# Output of a DFT surrogate for real and hypothetical materials (not calculations)

Q: What does ML-r2SCAN, against HSE06's band edges give for a H interstitial defect in ScTaO4 [P2/c]?
A: The min(E_T − E_V, E_C − E_T) for the deepest defect level is 1.14 eV.

Q: What does ML-r2SCAN+rVV10 give for Zr3GaN [Cmcm]?
A: The stiffness coefficient c12 is 113 GPa.

Q: What does ML-r2SCAN+rVV10 give for CsAgCeBr6 [P-31c]?
A: The cohesive energy is 3.44 eV atom⁻¹.

Task: estimate the ML-r2SCAN result for Y2Pd6As3 [P-62m].
Answer: Im ε_inter at ħω = 1 eV 34.6